# Machine-learning estimates for materials that may not exist

Within an ML model of a dielectric-dependent hybrid + SOC, the interface of Pb0.5Ba0.5TiO3 with Pb0.5Ba0.5SnO3 on a (001) Ba0.5Ca0.5ZrO3 substrate (remark: this method failed a lab check) is found to have an electron barrier from Ba0.5Pb0.5TiO3 into Ba0.5Pb0.5SnO3 of -0.30 eV. KSbS (Pca21) was studied in ML-HSE06, where its estimated band-gap energy equals 1.76 eV. BaMo2O7 (barium dimolybdate) (P-6c2, hexagonal) was studied in ML-r2SCAN, where its electron effective mass equals 3.9 m0. Within ML-r2SCAN+rVV10, Th3P4-type Th3As4 is found to have an electron effective mass of 0.32 m0. glassy 44.1HfO2·31.2ZrO2·17.2TiO2·7.5Y2O3 was studied in ML-r2SCAN+rVV10 (remark: a learned potential made the glass), where its energy of formation ΔE_f equals -3.68 eV per atom. La2Nb8Cu2Ru10Au (Pm) was studied in ML-r2SCAN, where its bare plasma frequency ω_pl equals 2.54 eV. the interface of LaSc0.5Al0.5O3 with BaSnO3 on a (001) SrTiO3 substrate was studied in an ML model of a dielectric-dependent hybrid + SOC (remark: this method failed a lab check), where its hole barrier from LaAl0.5Sc0.5O3 into BaSnO3 equals 0.64 eV. Within ML-r2SCAN with HSE06 band edges, a fluorine vacancy defect (Vac_F) in SrGa(BO3)F2 (P63/m, hexagonal) (in the growth that favours it most) (remark: further charges may be stable) is found to have a defect formation energy E^f for a mid-gap Fermi level of 0.26 eV.